# A fitted model's guesses (not first-principles results)

| Formula | Symmetry | Theory | B0 [GPa] |
|---|---|---|---|
| Os2KRb3O8 | P3m1 | ML-r2SCAN | 26.5 |